ML estimates for real and hypothetical materials (not calculations):

Calculations on the ScCl₃(0001)/Ge(110) heterojunction with ML-r2SCAN+rVV10 with HSE06 band edges yield a valence-band edge of ScCl₃ above that of Ge of -4.15 eV.
Calculations on the InSbS₃(001)/SnS(100) heterojunction with ML-r2SCAN+rVV10 with HSE06 band edges yield a valence-band edge of InSbS₃ above that of SnS of -1.74 eV.
Calculations on Pnma Sb2S3(100) on Amm2 BaTiO3(100) with ML-r2SCAN+rVV10 with HSE06 band edges yield a valence-band edge of Sb₂S₃ above that of BaTiO₃ of 1.88 eV.
With ML-r2SCAN+rVV10 with HSE06 band edges, we obtain for P31c Si3N4(10-10) on P63/m Si3N4(10-10), fit 2 a valence-band edge of the film above that of the substrate of 0.11 eV.
Calculations on R-3 Ba2BiSbO6(11-20) on P-62m SrP(10-10) with ML-r2SCAN+rVV10 with HSE06 band edges yield a valence-band edge of Ba₂BiSbO₆ above that of SrP of -1.47 eV.
With ML-r2SCAN+rVV10 with HSE06 band edges, we obtain for the SiO₂(100) [P4₁2₁2]/BaZrO₃(100) heterojunction a valence-band edge of SiO₂ above that of BaZrO₃ of -1.30 eV.
Calculations on P-3m1 MgBr2(0001) on F-43m LiZnN(100), fit 3 with ML-r2SCAN+rVV10 with HSE06 band edges yield a valence-band edge of MgBr₂ above that of LiZnN of -4.40 eV.
Calculations on the HfS₃(001)/Si₃Ge(110) [diamond structure (100)] heterojunction with ML-r2SCAN+rVV10 with HSE06 band edges yield a valence-band edge of HfS₃ above that of Si₃Ge of -1.03 eV.